According to ML-r²SCAN, Co3NiAs3S5 (C2/c, No. 15) has a shear modulus of 80 GPa. At the ML-r²SCAN level, the (010) face of Co5MgSc12 (Immm, No. 71) shows an adsorption energy of H by r2SCAN of -1.09 eV. According to ML-HSE, Sr3Bi2O (Cmcm) has an estimated band gap of 0.00 eV. According to ML-r²SCAN+rVV10 with HSE06 band edges, monolayer WS2 on Sb(01-12) (remark: this method failed a lab check) has an electron barrier of 0.52 eV. According to ML-r²SCAN+rVV10 with HSE06 band edges, a film of hexagonal BN(0001) on tetragonal SrAu2O4(112) has a valence offset (film less substrate) of 0.42 eV. According to ML-r²SCAN+rVV10 with HSE06 band edges, a film of perovskite YScO3(100) on tetragonal Ga2AsP(100) [zincblende (110)] has a valence offset (film less substrate) of -2.96 eV. At the ML-r²SCAN+rVV10 with HSE06 band edges level, a film of tetragonal Cu2ZnGeS4(001) on tetragonal Zn3P2(001) shows a valence offset (film less substrate) of -1.02 eV. At the ML-r²SCAN+rVV10 level, amorphous Ti0.76Ta0.16Zr0.05Al0.03O2.06 (remark: a learned potential made the glass) shows a density of 4.81 g/cm³. According to ML-r²SCAN, In14Ga5Ag2Sn3 (P3m1) has an estimated band gap of 0.00 eV. According to ML-r²SCAN, the (0001) surface of Co3Ni2BeGe3 (P63/mcm) has a work function of 4.48 eV. According to ML-r²SCAN+rVV10, a neutral P vacancy in Sn3Rb3P7S25 (P63, No. 173) (P-rich) has a formation energy of 2.37 eV. At the ML-HSE level, the (001) face of BiP3S6 (P21/m, No. 11) (from the bulk band edges) shows an ionization potential of 5.93 eV. At the ML-r²SCAN level, Sr3Ga3Ge2NbO14 (P321) (remark: without LO-TO splitting) shows a highest zone-center phonon of 847 cm-1. According to ML-r²SCAN with HSE06's shift, amorphous Si0.57Zr0.43Ox (remark: a learned potential made the glass; this method failed a lab check) has an estimated Tauc gap of 5.68 eV. At the ML-HSE level, a substitutional Li impurity at the Ca site in Ca3SeO6 (P21/c, No. 14) (remark: further charges may be stable) shows a transition level above valence band (0/-1) of 0.84 eV. According to ML-r²SCAN with HSE06 band edges, Ti vacancy in Ti3Zr7S20 (Cmmm) (remark: further charges may be stable) has a transition level above valence band (+1/0) of 0.38 eV.